Properties predicted by machine learning for real and hypothetical materials.

1. W5Sn (Cmmm): ML-r2SCAN meta-GGA ω_p 4.36 eV
2. BaReGa3 (Pm-3m): ML-r2SCAN meta-GGA ω_p 2.24 eV
3. cubic Ge3 Si1 Te4 (Pm-3m, #221): ML-r²SCAN+rVV10 ω_p 1.85 eV
4. Sr2Ca4Fe3Pt6 (Pm): ML-r2SCAN meta-GGA ω_p 2.01 eV
5. orthorhombic B6 Lu2 Os1 (Pbam, #55): ML-r2SCAN meta-GGA ω_p 1.73 eV
6. AlCaGa (I4mm): ML-r2SCAN meta-GGA ω_p 5.12 eV
7. hexagonal Pt1 Sc3 (P6_3/mmc, #194): ML-r2SCAN meta-GGA ω_p 2.35 eV
8. TlZn3In2 (Imm2): ML-r2SCAN meta-GGA ω_p 7.27 eV